All results below come from a machine-learned surrogate that estimates what the named method would give; none is a calculation or measurement. Some random noise has been added.

Method: estimated HSE06; property: binding energy; structure: monolayer MoTe2 in which a vacancy on the Mo sublattice has captured the B adatom (remark: all defects neutral); value: 1.76 eV.
Estimated HSE06 predicts the complex binding energy (sum of the two neutral formation energies minus that of the neutral pair) for the first-neighbour pair formed by an extra vanadium atom between lattice sites and Nb substituting for Al in wurtzite AlN to be about 1.2 eV.
The binding energy (cost of moving the two defects far apart, all species neutral) for one Si atom in place of a host S atom and O at a site normally held by S in adjacent positions in the bulk 2H-MoS2 lattice, according to estimated HSE06, is -0.1 eV.
The short answer is that the estimated HSE06 binding energy (separated minus paired, all defects neutral) for a complex of the Cr interstitial and substitutional Fe on the Cu site at nearest-neighbour separation in cuprite Cu2O is 2.6 eV.
Turning to substitutional Br on the O site with a vacancy left by a missing O atom as its nearest neighbour in In2O3 (Ia-3), the estimated HSE06 pair dissociation energy (energy needed to split the neutral pair into isolated neutral defects) amounts to about 0.1 eV.
We report the estimated HSE06 complex binding energy (sum of the two neutral formation energies minus that of the neutral pair) for a complex of an added Cr atom on top of the layer and the W vacancy at nearest-neighbour separation in monolayer WSe2 as about 5.3 eV.
Note on B at an interstitial site and one O atom in place of a host P atom side by side in zinc-blende GaP: pair binding energy (neutral charge states, negative if unbound) with estimated HSE06 is 3.1 eV.
If estimated HSE06 is used for the centre in CaF2 resulting from the capture of the Al_i defect by a vacant Ca site, the resulting pair binding energy (energy of the isolated neutral defects minus that of the neutral pair) is 11.8 eV.
For the pairwise binding energy of N at an interstitial site immediately neighbouring Fe at an interstitial site in rutile TiO2 (remark: all defects neutral), estimated HSE06 yields 3.43 eV.
The entry for an interstitial Sc atom paired with a single Ag atom replacing Mo at nearest-neighbour distance in bulk 2H-MoS2 records the estimated HSE06 pairing energy (isolated neutral defects minus neutral pair, positive if bound) as 4.1 eV.
